Estimates only: a machine-learned model predicted what each named method would give, and no value below is a calculation or measurement. Some random noise has been added.

If estimated HSE06 is used for a complex of substitutional Mo and substitutional Ag in α-Ge, the resulting E_bind for neutral defects (isolated defects minus complex) is 0.7 eV.
In the case of V-terminated VB2(0001) coated with Bi(0001), with 10.5 B atoms per square nanometre at the boundary (remark: this method has passed no lab check, and failed one on pairs that react), the work of separation (relaxed separated slabs minus the joined interface, per unit area, with the impurity on its preferred side) from estimated r2SCAN+rVV10 is 0.85 J m⁻².
Estimated HSE06 puts the E_b for neutral pair from neutral constituents (positive means attraction) for Cr on Ge's site next to interstitial vanadium in diamond-cubic Ge (Fd-3m) at about 2.98 eV.
We consider interstitial Ta next to interstitial Zr in diamond-cubic Ge (Fd-3m), for which the estimated HSE06 binding energy (positive if they attract) (between neutral defects) is about 1.4 eV.
Based on estimated r²SCAN, the best-site segregation energy (interface minus semiconductor interior) for the a-Al0.6Hf0.4O1.7/SiGe(100) interface with the Al interstitial (remark: an idealized interface; a learned potential made the glass) is estimated at -4.24 eV.
System: Nb_i-Zr_i in ferroelectric orthorhombic hafnium oxide; functional: estimated HSE06; binding energy Eb (neutral pair from neutral constituents, positive = bound): 0.55 eV.
For the RuAl(110)/YB2(10-11) boundary decorated with 4.2e14 atoms/cm² of H (remark: not checked against measurements), estimated r²SCAN gives the work of separation (relaxed separated slabs minus the joined interface, per unit area, with the impurity on its preferred side) as 2.7 J m⁻².
Our estimated r²SCAN estimate of the energy of segregation (dopant at the optimal interface site minus dopant in the semiconductor) for interstitial Ta at the interface that SiGe(100) forms with FeB4 (remark: an idealized interface) is -3.89 eV.
For As at a site normally held by Si at the boundary between Si(100) and a film of ScB12 (relaxed from COD 1511397) (remark: an idealized interface), the segregation energy (final minus initial energy as the dopant leaves the semiconductor interior for the best interface site) expected from estimated r²SCAN is -0.9 eV.
